## Ga₅₇Te₄₃ glass
an ML model of a learned potential results
mass per unit volume: 5.0 g/cm3

## BaSi on ZnO(0001̄)
ML-r²SCAN with HSE06 band edges results
remark: this method failed a lab check
barrier height ΦBn: 0.0 eV

## CaSm₂Al₂O₇ (P321, No. 150)
ML-r²SCAN results
E_form: -3.5 eV atom⁻¹

## N₁₂H₁₀ (P2₁/c, No. 14), (201̄) surface plane
ML-r²SCAN+rVV10 results
γ_surf: 0.2 J/m^2

## As₄₆Ga₁₇Sb₁₀Te₂₇ glass
ML-HSE results
remark: a learned potential made the glass
predicted band gap (tail states excluded): 1.5 eV

## Sc₄ZnFe₂Ni₄O₁₃ (P1̄, No. 2), 300 K
ML-r²SCAN+U results
κL (isotopically pure): 8 W/mK

## amorphous Ge45Sb7Te42Se6
ML-r²SCAN+rVV10 results
remark: a learned potential made the glass
energy of formation: 0.1 eV atom⁻¹

## MnAl₇ (Fm3̄m, No. 225)
ML-r²SCAN results
shear modulus: 48 GPa

## Y₂MoO₆ (P4̄2₁m, No. 113)
ML-r²SCAN results
average linear thermal expansion coefficient at 300 K: 8 ppm/K

## junction between InGaAs (In content 75%) and InAlSb (In content 6.25%) grown on GaAs(110)
ML-HSE06 + spin-orbit coupling results
remark: this method failed a lab check
VBM of In₀.₇₅Ga₀.₂₅As relative to In₀.₀₆₂₅Al₀.₉₃₇₅Sb: -0.5 eV

## PbCa₂O₃ (P3̄m1, No. 164), (011̄2) surface plane
ML-r²SCAN results
valence band maximum below the vacuum level: 4.0 eV

## ZnAlLaOxNy glass (Zn:Al:La = 66:23:11, O:N = 47:53)
ML-r²SCAN results
remark: a learned potential made the glass
static dielectric constant: 15

## ordered MgSn₀.₅Ge₀.₅N₂ (Pc, No. 7)
ML-HSE06 with spin-orbit coupling where it matters, averaged at 300 K, over all directions results
HSE06 mean hole effective mass mh*: 1.7 m_e

## Ca2TiSnSi2O10 (P-1), Ag on Sn's site, in the growth that favours it most
ML-r²SCAN with HSE06 band edges results
remark: further charges may be stable
formation energy with the Fermi level at midgap: 2.2 eV

## Zr₈IrNbO₂₀ (I4̄, No. 82)
ML-HSE results
predicted electronic band gap: 3.1 eV

## Sb(0001)/SrHfO₃(001) interface
ML-r²SCAN+rVV10 with HSE06 band edges results
barrier height ΦBn: 2.6 eV